Surrogate-model predictions

2H-MoS2, Ga_{Mo}-Li_{Mo} associate by ML-estimated HSE06 (remark: shallow levels aren't counted) -> trap depth E_c − E_t (0/−) 1.13 eV
low quartz (SiO2), P_{O}-F_{i} associate by estimated HSE06 -> association energy for (P_{O}-F_{i})^{••••} from P_{O}^{•••} + F_{i}^{•} (energy cost of separating the pair) 3.98 eV
ZnTe, Cl_{Te}-F_{Te} associate by ML-predicted HSE06 -> association energy for (Cl_{Te}-F_{Te})′′ from Cl_{Te}′ + F_{Te}′ (energy cost of separating the pair) 0.19 eV
corundum (Al2O3), Zn_{Al}-Mn_{i} associate by surrogate HSE06 -> association energy for (Zn_{Al}-Mn_{i})^{••} from Zn_{Al}′ + Mn_{i}^{•••} (energy cost of separating the pair) 1.88 eV
Ge, P_{Ge}-Co_{i} associate by estimated HSE06 -> association energy for (P_{Ge}-Co_{i})^{••} from P_{Ge}^{•} + Co_{i}^{•} (energy cost of separating the pair) -0.37 eV
rutile TiO2, F diffusing interstitially, q=-1 by ML-estimated HSE06 -> migration barrier 0.58 eV
c-BN, Cl_{N}-Fe_{B} associate by surrogate HSE06 -> association energy for (Cl_{N}-Fe_{B})^{×} from Cl_{N}^{•} + Fe_{B}′ (energy cost of separating the pair) 2.38 eV
GaN, Li_{Ga}-Fe_{i} associate by ML-estimated HSE06 (remark: shallow levels aren't counted) -> trap level E_t − E_v (2+/+) 0.4 eV
InGaZnO4 (P2/m), As on Zn's site next to O on Zn's site, an ordered alloy by ML-HSE06 (remark: shallow levels aren't counted) -> trap level E_t − E_v (+/0) 2.53 eV
Si2N2O (Cmc21), As on N's site next to F on O's site by ML-estimated HSE06 -> association energy for (As_{N}-F_{O})^{•} from As_{N}^{×} + F_{O}^{•} (energy cost of separating the pair) 0.39 eV
HfZrO4 (Pc), Ge on Hf's site next to Sr on Zr's site, an ordered alloy by ML-predicted HSE06 (remark: shallow levels aren't counted) -> trap depth E_c − E_t (0/2−) 4.1 eV
3C-SiC, S_{C}-H_{i} associate by surrogate HSE06 -> association energy for (S_{C}-H_{i})^{•} from S_{C}^{••} + H_{i}′ (energy cost of separating the pair) 1.44 eV
In2O3 (Ia-3), Mo migration by the interstitial mechanism, bixbyite, charge +2 by surrogate r2SCAN -> migration barrier 1.66 eV
ZnSe, Cu_{Zn}-Cr_{i} associate by estimated HSE06 (remark: shallow levels aren't counted) -> trap depth E_c − E_t (0/−) 0.26 eV
GaAs, S_{As}-Fe_{i} associate by ML-predicted HSE06 (remark: shallow levels aren't counted) -> trap level E_t − E_v (2+/+) 0.32 eV
Si, Ag_{Si}-Si_{i} associate by ML-HSE06 (remark: shallow levels aren't counted) -> trap depth E_c − E_t (+/0) 0.47 eV
tetragonal SrTiO3, Mg_{Sr}-Si_{Ti} associate by ML-estimated HSE06 -> association energy for E_F at the CBM (energy cost of separating the pair) -0.06 eV
2H-WS2 (P63/mmc), C_{i}-Ni_{i} associate by estimated HSE06 -> association energy for (C_{i}-Ni_{i})^{••} from C_{i}^{•} + Ni_{i}^{•} (energy cost of separating the pair) 0.26 eV
beta-Ga2O3 (C2/m), Fe_{Ga}-Ti_{Ga} associate by ML-predicted HSE06 -> association energy for E_F at the CBM (energy cost of separating the pair) 0.04 eV
zinc-blende ZnS (F-43m), Re_{Zn}-Sn_{Zn} associate by surrogate HSE06 (remark: shallow levels aren't counted) -> trap level E_t − E_v (3+/+) 1.4 eV
fluorite-type CaF2, Br diffusing interstitially, q=+1 by ML-r2SCAN -> migration barrier 1.1 eV
baddeleyite (ZrO2), Ta_{Zr}-Zr_{O} associate by ML-HSE06 -> association energy for (Ta_{Zr}-Zr_{O})^{×} from Ta_{Zr}^{•} + Zr_{O}′ (energy cost of separating the pair) 1.19 eV
A-La2O3, defect pair of a Ge substitutional on La and interstitial vanadium by estimated HSE06 -> association energy for (Ge_{La}-vanadium_{i})′′′′ from Ge_{La}′′′ + vanadium_{i}′ (energy cost of separating the pair) 1.33 eV
bixbyite Y2O3, I_{O}-Zr_{Y} associate by ML-predicted HSE06 -> association energy for E_F at the CBM (energy cost of separating the pair) 0.81 eV